Values estimated by a neural network for possibly hypothetical materials.

With ML-r2SCAN with HSE06's shift, we obtain for amorphous Ge49Al35Zn16 oxynitride with 20% N (remark: a learned potential made the glass; this method failed a lab check) a predicted optical gap E_opt from Tauc extrapolation of 3.8 eV. With ML-r2SCAN, we obtain for orthorhombic FeZr4At8 in Cmmm an enthalpy of formation of -0.7 eV/atom. Calculations on the triclinic NaCd2Ag3Ge2Se2S6(001) surface in P-1 with ML-r2SCAN yield a surface energy γ of 0.3 J m⁻². With ML-r2SCAN+rVV10 with HSE06 band edges, we obtain for a cubic Pd3Sn(111)/cubic C(111) stack, lattice match 4 (remark: this method failed a lab check) an n-SBH of 4.3 eV. With ML-r2SCAN, we obtain for hexagonal Li5Sc4Al5Pd6 in P-6m2 a resistivity ρ at 300 K of 42 μΩ cm. With ML-r2SCAN+rVV10, we obtain for the Cu(111)/CaO(110) interface (remark: this method failed a lab check) a work of interfacial separation per unit area of 1.4 J m⁻². With ML-r2SCAN+rVV10, we obtain for cubic CaO(100) with a cubic MgPd(100) overlayer (remark: this method failed a lab check) an interface separation energy of 1.1 J m⁻². With ML-HSE06, we obtain for tetragonal CdSn5Sb2 in I-42m a predicted band gap Eg of 0.0 eV. Calculations on the (100) surface of Al5As3Te3 in Pmm2 with ML-r2SCAN+rVV10 yield a surface energy γ of 0.7 J m⁻². With ML-r2SCAN+rVV10, we obtain for the (100) surface of Zr2SeS3 in C2/m a surface energy γ of 0.2 J m⁻². Calculations on amorphous In61W27Ge12 oxide with ML-r2SCAN+rVV10 (remark: a learned potential made the glass) yield a mass density (ρ) of 6.6 g/cm^3. With ML-HSE06, we obtain for Sb incorporated on the Te sublattice (SbTe) in monoclinic Al2Te5 in C2/m (remark: further charges may be stable) a (1−/0) defect level above the top of the valence band of 0.8 eV.